Machine-learning estimates for known or invented materials:

Within ML-r2SCAN, amorphous Hf-Ge-Ga (37 at.% Ge and 20 at.% Ga, balance Hf) (remark: a learned potential made the glass) is found to have a low-frequency dielectric constant of 18.0.